Properties predicted by machine learning for real and hypothetical materials:

Compound & Theory & Result \\
\hline
tetragonal InGaSb2(100) [zincblende (110)]/cubic GaN(110) heterointerface & ML-r2SCAN+rVV10 with HSE06 band edges & hole barrier from InGaSb2 into GaN 2.01 eV \\
cubic BAs(110)/hexagonal perovskite Ba5Nb4O15(0001) heterointerface & ML-r2SCAN+rVV10 with HSE06 band edges & hole barrier from BAs into Ba5Nb4O15 0.71 eV \\
hexagonal PbI2(0001) [4H polytype]/cubic BaS(100) heterointerface & ML-r2SCAN+rVV10 with HSE06 band edges & hole barrier from PbI2 into BaS -1.40 eV \\
cubic RbAu(100)/rhombohedral Bi2Se3(0001) heterointerface & ML-r2SCAN+rVV10 with HSE06 band edges & hole barrier from RbAu into Bi2Se3 0.78 eV \\
I4/mcm KN3(001) on I-4 ZnIn2Te4(001), fit 2 & ML-r2SCAN+rVV10 with HSE06 band edges & hole barrier from KN3 into ZnIn2Te4 -1.90 eV \\
hexagonal GaS(0001)/monoclinic Ga2O3(100) heterointerface & ML-r2SCAN+rVV10 with HSE06 band edges & hole barrier from GaS into Ga2O3 1.90 eV \\
cubic AlAs(111)A/orthorhombic Ag2BaSnSe4(001) heterointerface & ML-r2SCAN+rVV10 with HSE06 band edges & hole barrier from AlAs into Ag2BaSnSe4 -0.99 eV \\
orthorhombic Ba2ZnBi2(011)/K2NiF4-type Ba2ZrS4(001) heterointerface & ML-r2SCAN+rVV10 with HSE06 band edges & hole barrier from Ba2ZnBi2 into Ba2ZrS4 2.16 eV \\
cubic BaZrO3(110)/cubic KZnF3(110) heterointerface & ML-r2SCAN+rVV10 with HSE06 band edges & hole barrier from BaZrO3 into KZnF3 1.51 eV \\
Fm-3m ZrO2(111) on P63mc InN(10-10) & ML-r2SCAN+rVV10 with HSE06 band edges & hole barrier from ZrO2 into InN -1.78 eV \\
P-1 HfZrO4(001) [baddeleyite (001)] on Fd-3m Si(110), fit 3 & ML-r2SCAN+rVV10 with HSE06 band edges & hole barrier from HfZrO4 into Si -3.76 eV \\
hexagonal MoSe2(0001)/antifluorite Na2O(110) heterointerface & ML-r2SCAN+rVV10 with HSE06 band edges & hole barrier from MoSe2 into Na2O 0.15 eV \\
t-ZrO2(100)/orthorhombic CsPbBr3(010) heterointerface, coincidence cell 2 & ML-r2SCAN+rVV10 with HSE06 band edges & hole barrier from ZrO2 into CsPbBr3 -2.57 eV \\
anti-Ruddlesden-Popper Na4OI2(001)/tetragonal CuGaTe2(110) heterointerface & ML-r2SCAN+rVV10 with HSE06 band edges & hole barrier from Na4OI2 into CuGaTe2 -0.68 eV \\
monoclinic TaON(100)/cubic GaP(110) heterointerface & ML-r2SCAN+rVV10 with HSE06 band edges & hole barrier from TaON into GaP -2.00 eV \\
P21/m In6S7(001) on P63/mmc WSe2(0001) & ML-r2SCAN+rVV10 with HSE06 band edges & hole barrier from In6S7 into WSe2 -0.17 eV \\
F-43m AlP(111)A on P21 Te2O5(001), fit 3 & ML-r2SCAN+rVV10 with HSE06 band edges & hole barrier from AlP into Te2O5 1.75 eV \\
Fm-3m RbBr(100) on Fd-3m Si(110), fit 2 & ML-r2SCAN+rVV10 with HSE06 band edges & hole barrier from RbBr into Si -2.56 eV \\
SiO2(001) (P43212)/SiO2(001) (P41212) heterointerface & ML-r2SCAN+rVV10 with HSE06 band edges & hole barrier from the film into the substrate 0.12 eV \\
P4/nmm LaOBr(001) on F-43m GaSb(110) & ML-r2SCAN+rVV10 with HSE06 band edges & hole barrier from LaOBr into GaSb -3.18 eV \\
cubic GaSb(110)/tetragonal Zr3GeO8(001) heterointerface & ML-r2SCAN+rVV10 with HSE06 band edges & hole barrier from GaSb into Zr3GeO8 4.19 eV \\
rhombohedral InF3(01-12)/cuprite Cu2O(110) heterointerface & ML-r2SCAN+rVV10 with HSE06 band edges & hole barrier from InF3 into Cu2O -5.12 eV \\
Pnma Ba3GeO(010) on F-43m AlSb(110) & ML-r2SCAN+rVV10 with HSE06 band edges & hole barrier from Ba3GeO into AlSb 0.59 eV \\
F-43m SiGe(110) on P63mc GaN(11-20) & ML-r2SCAN+rVV10 with HSE06 band edges & hole barrier from SiGe into GaN 2.09 eV \\